Surrogate-model predictions

crystal & functional & remark & result \\
\hline
Pm(0001)/SrSb$_2$O$_6$(11$\bar{2}$0) stack & ML-predicted r²SCAN+rVV10 & this method failed a lab check: work of separation & work of separation per unit area 3.9 J/m^2 \\
SrIn$_2$P$_2$(0001)/K$_2$SnCl$_6$(110) stack & ML-predicted r²SCAN+rVV10 & - & work of separation per unit area 0.9 J/m^2 \\
ZrSiSe(001)/LaSeF(10$\bar{1}$0) stack & ML-predicted r²SCAN+rVV10 & this method failed a lab check: work of separation & work of separation per unit area 0.5 J/m^2 \\
I4/mcm CuAl2(110) on Fm-3m Ni(111) & ML-predicted r²SCAN+rVV10 & - & work of separation per unit area 4.2 J/m^2 \\
BaZrO$_3$(100)/GaP(110) stack & ML-predicted r²SCAN+rVV10 & - & work of separation per unit area 0.7 J/m^2 \\
P-421c Pd4Se(110) on Cmc21 Ag5SbS4(110) & ML-predicted r²SCAN+rVV10 & this method failed a lab check: work of separation & work of separation per unit area 2 J/m^2 \\
V(111)/TiSi$_2$(021) [Cmcm] stack & ML-predicted r²SCAN+rVV10 & - & work of separation per unit area 4.5 J/m^2 \\
F-43m BeS(110) on I4/mmm Sr4P2O(101) & ML-predicted r²SCAN+rVV10 & - & work of separation per unit area 0.6 J/m^2 \\
Mg(0001) deposited on Ti-ended Ti$_2$AlC(0001) & ML-predicted r²SCAN+rVV10 & this method has passed no lab check, and failed one on pairs that react & interface separation energy 2.7 J/m^2 \\
YNi$_2$(111)/SiO$_2$(100) [P4$_3$2$_1$2] stack & ML-predicted r²SCAN+rVV10 & this method failed a lab check: work of separation & work of separation per unit area 3.7 J/m^2 \\
Ni$_3$P(110)/TiO$_2$(100) [P4$_2$/mnm] stack & ML-predicted r²SCAN+rVV10 & this method failed a lab check: work of separation & work of separation per unit area 0.8 J/m^2 \\
F-43m CdTe(110) on Fm-3m CaF2(110) & ML-predicted r²SCAN+rVV10 & - & work of separation per unit area 0.3 J/m^2 \\